Machine-learning estimates, not calculations

ML-predicted r2SCAN+rVV10 run on hexagonal Co (101̄1)/cubic InSb (110) (remark: this method failed a lab check: work of separation) finished: interfacial work of separation = 1.96 J/m^2
ML-predicted r2SCAN+rVV10 run on P21/c Ba2TiO4(001) on P63/mmc LiO(10-10) finished: interfacial work of separation = 1.02 J/m^2
ML-predicted r2SCAN+rVV10 run on Nb (110)/PbWO₄ (001) interface (remark: this method failed a lab check: a work of adhesion's change between two substrates) finished: interfacial work of separation = 1.84 J/m^2
ML-predicted r2SCAN+rVV10 run on tetragonal Sn (101)/D03 LaMg₃ (110) finished: interfacial work of separation = 1.82 J/m^2
ML-predicted r2SCAN+rVV10 run on tetragonal NbAs (001)/hexagonal LaZn₅ (112̄1) finished: interfacial work of separation = 3.42 J/m^2
ML-predicted r2SCAN+rVV10 run on skutterudite IrAs₃ (100)/PbFCl-type NdSF (001) finished: interfacial work of separation = 0.71 J/m^2
ML-predicted r2SCAN+rVV10 run on body-centered cubic K (111)/rhombohedral HgIn (011̄2) finished: interfacial work of separation = 0.94 J/m^2
ML-predicted r2SCAN+rVV10 run on hexagonal Hf (0001)/orthorhombic Bi₂SiO₅ (100) (remark: this method failed a lab check: work of separation) finished: interfacial work of separation = 5.22 J/m^2
ML-predicted r2SCAN+rVV10 run on P6/mmm AlB2(10-12) on I4/m Ga2Te5(100) (remark: this method failed a lab check: work of separation) finished: interfacial work of separation = 0.69 J/m^2
ML-predicted r2SCAN+rVV10 run on Pt₃Sn (111)/Sb₂O₃ (100) interface (remark: this method failed a lab check: a work of adhesion's change between two substrates) finished: interfacial work of separation = 0.74 J/m^2
ML-predicted r2SCAN+rVV10 run on MAX-phase Zr₂InN (101̄0)/tetragonal NbP (001) finished: interfacial work of separation = 2.05 J/m^2
ML-predicted r2SCAN+rVV10 run on Pnma Cr3C2(001) on Pmmn Cu3Sn(021) finished: interfacial work of separation = 3.15 J/m^2
ML-predicted r2SCAN+rVV10 run on tetragonal Hf₃Si₂ (110)/tetragonal Sn (100) finished: interfacial work of separation = 3.23 J/m^2
ML-predicted r2SCAN+rVV10 run on hexagonal Ti₂GaC (0001)/HfO₂ (010) [Pbca] (remark: this method failed a lab check: work of separation) finished: interfacial work of separation = 3.34 J/m^2
ML-predicted r2SCAN+rVV10 run on Fd-3m YIr2(100) on Pbca PdSe2(001) (remark: this method failed a lab check: work of separation) finished: interfacial work of separation = 2.66 J/m^2
ML-predicted r2SCAN+rVV10 run on orthorhombic BaPd (111)/TaN (101̄0) [P6̄m2] finished: interfacial work of separation = 1.62 J/m^2
ML-predicted r2SCAN+rVV10 run on hexagonal MnBi (101̄0)/tetragonal Ba₂ZnN₂ (110) (remark: this method failed a lab check: work of separation) finished: interfacial work of separation = 0.8 J/m^2
ML-predicted r2SCAN+rVV10 run on ζ-Fe2N-type W₂C (101)/full-Heusler Co₂FeAl (111) finished: interfacial work of separation = 4.95 J/m^2
ML-predicted r2SCAN+rVV10 run on P-3m1 MgAl2C2(0001) on R-3 Ba2BiSbO6(10-11) finished: interfacial work of separation = 1.16 J/m^2
ML-predicted r2SCAN+rVV10 run on cubic CoAl (100)/β-Ta₂N (101̄0) finished: interfacial work of separation = 5.14 J/m^2
ML-predicted r2SCAN+rVV10 run on B32 LiGa (100)/cubic Pd₃Sn (100) finished: interfacial work of separation = 3.23 J/m^2
ML-predicted r2SCAN+rVV10 run on hexagonal Ru (0001)/B1 CdO (100) (remark: this method failed a lab check: work of separation) finished: interfacial work of separation = 1.95 J/m^2
ML-predicted r2SCAN+rVV10 run on Pd (111)/Mo-terminated Mo₃Si (110) interface (remark: this method has passed no lab check, and failed one on pairs that react) finished: interfacial work of separation = 4.61 J/m^2
ML-predicted r2SCAN+rVV10 run on P-3m1 CaZn2P2(0001) on P-3m1 MgBr2(0001) finished: interfacial work of separation = 0.35 J/m^2
ML-predicted r2SCAN+rVV10 run on tetragonal CoPt (001)/cubic LaCd (100) finished: interfacial work of separation = 3.75 J/m^2
ML-predicted r2SCAN+rVV10 run on tetragonal CuInSe₂ (110)/monoclinic Gd₃BiO₃ (100) finished: interfacial work of separation = 1.01 J/m^2
ML-predicted r2SCAN+rVV10 run on I4/mcm Ta2Ni(110) on Fddd TiGe2(010) finished: interfacial work of separation = 4.44 J/m^2
ML-predicted r2SCAN+rVV10 run on C2/m Nb2Se(001) on Fm-3m ZrO2(110) (remark: this method failed a lab check: work of separation) finished: interfacial work of separation = 1.26 J/m^2
ML-predicted r2SCAN+rVV10 run on rock-salt NbN (100)/cubic MgAu (110) finished: interfacial work of separation = 1.7 J/m^2
ML-predicted r2SCAN+rVV10 run on monoclinic TaTe₂ (201̄)/CsCl-type HoRh (110) finished: interfacial work of separation = 1.54 J/m^2
ML-predicted r2SCAN+rVV10 run on trigonal Ag₂F (101̄0)/hexagonal InGaO₃ (112̄0) (remark: this method failed a lab check: work of separation) finished: interfacial work of separation = 1.35 J/m^2
ML-predicted r2SCAN+rVV10 run on monoclinic TaSb₂ (101̄)/hexagonal MoTe₂ (0001) (remark: this method failed a lab check: work of separation) finished: interfacial work of separation = 0.33 J/m^2